Rough figures, taken from calculations and perturbed at random

Within approximate HSE06, B on Si's site next to Mg on Si's site in 4H-SiC (P63mc) (remark: B_Si–Mg_Si can rearrange into a lower defect) is found to have a binding energy (attraction positive) for B_Si(-1) + Mg_Si(0) → B_Si–Mg_Si(-1) of 0.62 eV.
Within approximate HSE06, a nearest-neighbor pair of a Cu_i interstitial and an Y_Hf substitution in baddeleyite-type HfO2 is found to have a fixed-charge binding energy (q = +2) of 0.94 eV.
Within approximate HSE06, one Li atom in place of a host Ga atom and the F interstitial on neighbouring sites in wurtzite GaN (remark: Li_Ga–F_i(+1) can rearrange into a lower defect; Li_Ga–F_i can rearrange into a lower defect; F_i can rearrange into a lower defect) is found to have an association energy for Li_Ga(0) + F_i(+1) → Li_Ga–F_i(+1) of 2.4 eV.
Within approximate HSE06, Mg on Al's site next to interstitial H in θ-Al2O3 is found to have a binding energy for E_F pinned at mid-gap of 0.93 eV.